Approximate values: calculated results with some random noise added.

In the case of the germanium–vacancy pair moving on the platinum sublattice in fcc Pt, the vacancy formation energy from approximate DFT (r2SCAN) is 0.86 eV.
For GaP/Al0.3125Ga0.6875P on GaP(001), the valence-band offset (GaP minus Al$_{0.3125}$Ga$_{0.6875}$P) expected from approximate HSE06 + SOC is about 0.09 eV.
For the energy barrier for migration within the (0 0 1) plane for chlorine hopping between interstitial positions in 4H-SiC (+1 charge state), the approximate hybrid DFT (HSE06) value is about 2.18 eV.
We report the approximate HSE06 + SOC valence-band offset (Al$_{0.5}$Ga$_{0.5}$N minus Al$_{0.1875}$Ga$_{0.8125}$N) for a Ga$_{0.5}$Al$_{0.5}$N/Ga$_{0.8125}$Al$_{0.1875}$N heterostructure (substrate: AlN(0001)) (remark: this method failed a lab check: barrier for holes) as -0.46 eV.
In the case of the aluminum–vacancy pair moving on the tantalum sublattice in bcc Ta, the vacancy formation energy from approximate DFT (r2SCAN) is about 2.57 eV.
The approximate DFT (r2SCAN) value of the E$_{seg}$ at the most stable site for H in the Ru matrix (T = 850 K) is -0.26 eV.
Checked the approximate hybrid DFT (HSE06) ΔE$_{seg}$ (GaAs bulk → interface) for Bi replacing As at the interface between AlAs and the GaAs(001) substrate (1.56×10¹⁴ per cm²) and got about -0.08 eV.
Note on the fluorine interstitial (F$_{i}$) in monoclinic InGaZnO$_4$ (P2/m, an ordered alloy) (remark: F_i can rearrange into a lower defect): E$_c$ − ε(0/-) with approximate hybrid DFT (HSE06) is about 2.27 eV.
The approximate hybrid DFT (HSE06) value of the ε(3+/2+) − E$_v$ for interstitial Cu in alpha-Al2O3 (R-3c) is 0.63 eV.
Evaluating the ΔSBH for electrons for sample 1 of the contact of amorphous Pt$_{0.50}$Si$_{0.50}$ on silicon with Si replaced by S at plane 1, site 1 (4 Si neighbours) with approximate HSE06 (VASP, unrelaxed) gives about -0.67 eV.
Property: φ$_{Bp}$; system: the CuZn (110)/ML GaS junction (remark: this method failed a lab check: a barrier's change between two contacts, against spectra); approximate r²SCAN+rVV10 with HSE06 band edges value: 2.4 eV.
This section concerns C on S's site next to Cl on S's site in 2H-MoS2 (P63/mmc), whose pair binding energy (positive means attraction) for C$_{S}^{-}$ + Cl$_{S}^{0}$ → (C$_{S}$-Cl$_{S}$)$^{-}$ in approximate DFT (r2SCAN) is about 0.98 eV.
When a phosphorus-for-silicon substitution complexed with a phosphorus-for-silicon substitution (PSi–PSi) in beta-Si$_3$N$_4$ is treated with approximate DFT (r2SCAN), the metastable ε(-/2-) − E$_v$ is 3.90 eV.
